Please note that all values here are machine-learned estimates of the indicated method's results, not actual calculations or measurements. Some random noise has been added.

Note that the estimated r2SCAN+rVV10 work of separation (relaxed separated slabs minus the joined interface, per unit area, with the impurity on its preferred side) for TiO$_{2}$ (110) (rutile type) coated with Ag (111), with S at 1/2 monolayer coverage at the boundary (remark: this method failed a lab check: a work of adhesion's change between two substrates) is about 0.4 J/m².
Q: What is the estimated HSE06 binding energy of the complex for neutral pair from neutral constituents (positive if bound) for Bi on Ge's site next to Ga on Si's site in zinc-blende SiGe (F-43m, an ordered alloy)? A: 1.63 eV.
The estimated r2SCAN result for the segregation energy of N substituting for Ge at the boundary between Ge (110) and a film of Be (remark: an idealized interface) is -2.9 eV.
Property: binding energy of the complex for neutral pair from neutral constituents (positive = bound); system: Cd on Ge's site next to interstitial Fe in diamond-cubic Ge (Fd-3m); estimated HSE06 value: 1.5 eV.
We report the estimated r2SCAN+rVV10 relaxed work of separation (impurity left on the energetically preferred surface) for NiAl (110) bonded to FeB-structured TiB (101) with C at an areal density of 10.1 nm^-2 in between (remark: this method has passed no lab check, and failed one on pairs that react) as about 2.5 J/m².
The entry for rock salt-structured MgO (110) coated with Ru (0001), with a sheet density of 9.6e14 Al atoms per cm² at the boundary (remark: not checked against measurements) records the estimated r2SCAN impurity-modified work of separation as 1.9 J/m².
What does estimated HSE06 give for the binding energy Eb (neutral pair from neutral constituents, positive = bound) of a Taᵢ-Wᵢ pair in zinc-blende Si₀.₅Ge₀.₅ (chemically ordered alloy)? 1.0 eV.
With the estimated r2SCAN functional, the interfacial segregation energy for a single Te atom replacing Si at the boundary between Si (100) and a film of Hf$_{3}$Si$_{2}$ (remark: an idealized interface) works out to -1.8 eV.
Checked the estimated HSE06 binding energy (positive if they attract) (between neutral defects) for the W<sub>Ge</sub>-In<sub>Ge</sub> complex in zincblende SiGe (atomically ordered alloy) and got 0.5 eV.
If estimated r2SCAN is used for the Cr_i defect at the Si (100) face beneath a layer of Y$_{5}$Sn$_{3}$ (remark: an idealized interface), the resulting segregation energy (dopant energy at the best interface site minus that inside the semiconductor) is about -2.1 eV.
Note on Mo on Ge's site next to Se on Ge's site in diamond-cubic Ge (Fd-3m): binding energy (positive if they attract) (between neutral defects) with estimated HSE06 is about 1.69 eV.
With exchange and correlation described by estimated HSE06, the binding energy (positive if they attract) (between neutral defects) for Te on Si's site next to Zr on Si's site in diamond cubic Si (Fd-3m) is 1.81 eV.
Checked the estimated HSE06 E_b (neutral pair from neutral constituents, positive if bound) for the bromine–chromium complex (Br_O–Cr_i) in tetragonal GeO2 and got -0.4 eV.
The table lists the estimated r2SCAN best-site segregation energy for an extra Zn atom between lattice sites at the plane of contact between CaSi (CrB type) and Si (110) (remark: an idealized interface) as -1.0 eV.
[estimated HSE06] The binding energy (positive if they attract) (between neutral defects) for a defect pair of vanadium at the silicon position and sodium at the silicon position in β-Si$_3$N$_4$ (P6$_3$/m, hexagonal) is 5.5 eV.
Question: For the W (110)/B-terminated CuAl2-structured Mo$_{2}$B (001) junction incorporating a sheet density of 1.3e15 P atoms per cm² (remark: not checked against measurements), what is the relaxed film-substrate work of separation in estimated r2SCAN? Answer: 1.6 J/m².
